Values estimated by a neural network for possibly hypothetical materials (not first-principles results):

Compound, Space group, Theory, Remark, Result
Tm₂CoC, No. 194, ML-DFT (r2SCAN), 4f levels left out, predicted energy gap 0.00 eV
CsPTeO₅, No. 2, ML-B3LYP, without LO-TO splitting, highest Γ-point phonon frequency 1147 1/cm
RhTiNbO₆, No. 149, ML-DFT (r2SCAN), -, mean κ_lat at 300 K with no phonon–isotope scattering (r2SCAN phonon BTE) 8.2 W/m-K
Si0.67Al0.15Sr0.12Mg0.06O1.74 glass, -, ML-DFT (r2SCAN), a learned potential made the glass, predicted band gap including tail states 4.50 eV